Neural-network predictions for real and hypothetical materials:

With ML-r2SCAN meta-GGA, we obtain for Ba2B2O5 [P21/c] (at 300 K) a median heat-carrier lifetime of 8.3 ps.
Calculations on PuHBrCl [R3m] with ML-r2SCAN+rVV10 yield a spacing of the two lowest conduction bands in the spin channel of the CBM of 0.03 eV.